ML-r²SCAN+SOC predicts that ZrMnSr₂S₅ in Cmc2₁, No. 36 has a bandgap (r2SCAN, SOC included) of 0.96 eV.

ML-r2SCAN predicts that SrCo13Ni4Sn in P-62m has an ε″ (interband, 3 eV) of 13.7.

ML-r2SCAN gives YGe₂TaO₈ in I4̄m2, No. 119 a mean sound speed of 4.13 km s⁻¹.

ML-r²SCAN+U predicts that Mn₃Sr₄SbO₁₂ in P1̄, No. 2 has a single-crystal elastic constant C12 of 104 GPa.

ML-r2SCAN gives Hf2Ta2Ni2B3 in P-1 a maximum local spin magnetic moment μ_spin within a sphere of 0.36 Bohr magnetons.

ML-r2SCAN predicts that Y₁₅ScO₂₄ in C2, No. 5 has a ρ of 4.99 g/cc.

ML-r²SCAN with HSE06 band edges predicts that O_{P} in cadmium diphosphide in I4₁22, No. 98 (at the chemical potential limit most favorable to the defect) (remark: further charges may be stable) has a defect formation energy at the valence band maximum (q = 0) of 2.45 eV.

ML-r2SCAN gives Al₄GaIrCe in P4/mmm, No. 123 a reflectance at 633 nm of 52.0 %.

ML-r²SCAN+SOC gives ZnSHBr in P6₃mc, No. 186 a hole-band spin splitting of 0.06 meV.

ML-r2SCAN gives BiAlAu₂ in Pmmn, No. 59 a DOS at the Fermi level (SOC included) of 0.345 per eV per atom.

ML-r2SCAN predicts that Sn₄Pt in P4/nbm, No. 125 has a single-crystal elastic constant C33 of 113 GPa.

ML-r2SCAN gives Zr₄AlN₃ in P6₃/mmc, No. 194 a mean imaginary dielectric constant ε₂ due to interband transitions at wavelengths of 800 to 2500 nm of 44.4.

ML-r2SCAN gives NbNa₇N₂ in Fmmm, No. 69 a net magnetization of 0.000 μB/atom.

ML-r2SCAN predicts that Cr₅GaS₈ in F4̄3m, No. 216 has an ε″ (interband, 1 eV) of 2.92.

ML-r2SCAN gives CaCdSeS in Pna2₁, No. 33 an elastic modulus of 40.7 GPa.

ML-r2SCAN predicts that BaSrZn14S8O8 in P3m1 has a polaron-renormalized hole effective mass of 2.36 mₑ.